Compound, Theory, Specific interface energy γ_i [J/m²]
Ti₂Ga contact to AlGaAs₂(110), ML-r2SCAN meta-GGA, 0.61
Lu3Si5 on GaSb(110), ML-r2SCAN meta-GGA, 0.24
LaSi on 4H-SiC(0001), ML-r2SCAN meta-GGA, 1.82
PdSi contact to β-Ga₂O₃(001), ML-r2SCAN meta-GGA, 0.60